Task: estimate the ML-r2SCAN+rVV10 result for CdAg2SiTe4 (I-4).
Answer: isotropic average of the lattice thermal conductivity tensor at 300 K without isotopic disorder (phonon Boltzmann equation, r2SCAN meta-GGA) 0.7 W m-1 K-1

Task: estimate the ML-RPBE result for a (112)-oriented surface of Be2Cr3B4 (C2/m).
Answer: E_ad of H using RPBE -0.6 eV

Task: estimate the ML model of a dielectric-dependent hybrid + spin-orbit coupling result for a β-Ga2O3/β-Al1.25In0.5Ga0.25O3 heterostructure on a (001) β-Al0.75In0.25GaO3 substrate (remark: this method failed a lab check).
Answer: valence band discontinuity ΔE_v (positive if higher in β-Ga2O3) 0.1 eV

Task: estimate the ML-r2SCAN+rVV10 result for P63/mmc Tc(0001) on Fm-3m TiN(100) (remark: this method failed a lab check).
Answer: W_sep 2.7 J/m²